| compound | space group | functional | remark | estimated band gap [eV] |
|---|---|---|---|---|
| BaNd2S4 | I-42d | ML-G0W0 with spin-orbit coupling | 4f levels left out | 3.31 |
| ordered CsTl3Br3.5Cl1.5 | Pmmm | ML-HSE | - | 2.86 |
| ordered Ba0.5Ca0.5NiN | P-4m2 | ML-HSE | - | 0.00 |
| Pr2PdSnO7 | P4/n | ML-HSE | 4f levels left out | 2.29 |
| Cs2KPuSe4 | P21/c | ML-HSE | - | 1.10 |
| Ba2GeSi2 | C2/m | ML-HSE | - | 0.00 |
| Pb3Ca3(BO3)4 | P4_122 | ML-HSE | - | 4.33 |
| Sc2GaInTe6 | P21/m | ML-G0W0 with spin-orbit coupling | - | 1.24 |
| ordered In0.875Al0.125As | C2 | ML-HSE | - | 0.77 |
| Tl4CdSb2 | R-3m | ML-QSGW | - | 0.15 |
| SrHgO2 | R-3m | ML-DD-RSH-CAM with spin-orbit coupling | - | 5.55 |
| Y6Se5S | C2/m | ML-HSE | - | 0.00 |